ruthenium disulphide in Pa-3, #205, temperature: 300 | ML-r2SCAN | isotope-pure κph at T = 300 K, averaged over directions (BTE, r2SCAN) 35 W m-1 K-1
K2Ca3As4I18 in P-42c, #112 | ML-HSE06 | predicted band gap Eg 2.14 eV